Machine-learning estimates, not calculations

Crystal, Functional, Work of separation [J/m²]
barium telluride (100) (Fm-3m)/zinc aluminum selenide (001) (I-4), ML-predicted r²SCAN+rVV10, 0.7